a-Cu43Co37Nb13Si7 (at.%) by ML-r²SCAN (remark: a learned potential made the glass) -> ΔEf 0.07 eV per atom
La2Gd2InClO7 [Cm] by ML-r²SCAN -> hole eff. mass 3.03 m₀
amorphous Al50W50 oxide by ML-r²SCAN (remark: a learned potential made the glass) -> DC dielectric constant 7.9
melt-quenched amorphous Si33C31N24H12 (ρ = 2.580 g/cm³) by ML-r2SCAN+rVV10 (remark: a learned potential made the glass) -> ΔEf -0.25 eV per atom
Ga0.875In0.125As/ZnTe0.4375S0.5625, (001) orientation, at the in-plane lattice constant of GaAs by ML-HSE06 with spin–orbit coupling (remark: this method failed a lab check) -> conduction band discontinuity ΔEc (positive if higher in the second layer) 0.57 eV
amorphous Si47Sb23Se13Te17 by ML-r2SCAN+rVV10 (remark: a learned potential made the glass) -> Young's modulus (Y) 39.0 GPa
Pb2ScIn3Te6 [C2/m] by ML-r2SCAN+rVV10 -> modulus of rigidity 21.0 GPa
YBi3S6 [Pbam] by ML-r2SCAN+rVV10 -> electron band mass 0.52 m₀
ScNi on In2AsP(001) by ML-r²SCAN -> interfacial energy -0.83 J m⁻²
ZnSe0.5625S0.4375/Ga0.3125Al0.6875As, (001) orientation, at the in-plane lattice constant of AlSb by ML-HSE06 with spin–orbit coupling (remark: this method failed a lab check) -> conduction band discontinuity ΔEc (positive if higher in the second layer) 0.27 eV
Na4MnPdO6 [P2_1] by ML-r2SCAN+U -> hole eff. mass 10.9 m₀
monolayer h-BN supported on RuAl(110) by ML-r2SCAN+rVV10 -> work of separation without relaxation 0.40 J m⁻²
Ba8As5Cl [I-4] by ML-r2SCAN+rVV10 -> electron band mass 0.56 m₀
In0.0625Ga0.9375As0.8125Sb0.1875/AlAs, (001) orientation, at the in-plane lattice constant of InAs by ML-HSE06 with spin–orbit coupling (remark: this method failed a lab check) -> conduction band discontinuity ΔEc (positive if higher in the second layer) 0.55 eV
SmY3Ti2Cu2Si8 [C2] by ML-r²SCAN -> modulus of rigidity 75 GPa
Na(110)/YAlO3(010) (orthorhombic perovskite structure) interface by ML-r2SCAN+rVV10 (remark: this method failed a lab check) -> interfacial cleavage energy 1.71 J m⁻²
Ga3AsTe2Se [P4/mbm] by ML-r²SCAN -> electronic dielectric permittivity εel (r2SCAN meta-GGA) 9.8
amorphous Ni38C55Si4H3 at 2.296 g/cm³ by ML-r2SCAN+rVV10 (remark: a learned potential made the glass) -> ΔEf 0.41 eV per atom
melt-quenched amorphous (Bi2O3)0.25(TiO2)0.4(TeO2)0.287(ZnO)0.062 by ML-r2SCAN with HSE06's shift (remark: a learned potential made the glass; this method failed a lab check) -> estimated Tauc-plot optical bandgap 3.61 eV
Y2CuB2 [Cmmm] by ML-r²SCAN -> plasma energy ħω_p 4.48 eV
amorphous Ni53Si47 by ML-r²SCAN (remark: a learned potential made the glass) -> ΔEf -0.34 eV per atom
K2Ba3O4 [R-3m] by ML-r²SCAN -> αV/3 at 300 K 20.1 ppm/K
Pnnm RuP2(101) on Fm-3m PbS(100), fit 2 by ML-r2SCAN+rVV10 (remark: this method failed a lab check) -> work of separation (WoS) 1.15 J m⁻²
C16H12Ag2Rh8 [P-4], neutral Rh vacancy, in the rhodium-rich limit by ML-r2SCAN+rVV10 -> E_f 2.12 eV
amorphous Lu63Si22P15 oxide by ML-r2SCAN+rVV10 (remark: a learned potential made the glass) -> density 6.75 g/cm³
Zn3Cu3Ni3Te2SeO18 [P-1] by ML-r²SCAN -> B0 131 GPa
melt-quenched amorphous (WO3)0.777(HfO2)0.187(Al2O3)0.036 by ML-r²SCAN (remark: a learned potential made the glass) -> DC dielectric constant 10.1
Ge(111) with a Pd2B(101) overlayer by ML-r2SCAN+rVV10 with HSE06 band edges (remark: this method failed a lab check) -> n-type Schottky barrier 0.72 eV
monolayer MoSi2N4 supported on NbSe2 by ML-r2SCAN+rVV10 with HSE06 band edges (remark: this method failed a lab check) -> n-type Schottky barrier 1.90 eV
(H3O)I [R3m] by ML-HSE06 -> estimated bandgap energy 4.74 eV
NbPt9Zn2 [P4/mmm] by ML-r²SCAN -> estimated bandgap energy 0.00 eV
Ca3Mg5F16 [P2_1/c], (31-1) surface plane by ML-r2SCAN+rVV10 -> ionization potential 8.43 eV